Surrogate-model predictions

compound & case & functional & remark & ε(+4/+2) − E_V [eV] \\
\hline
rutile SnO2 & nearest-neighbour configuration of Mg on the Sn sublattice and S occupying one O site & ML-HSE06 & shallow levels aren't counted & 1.28 \\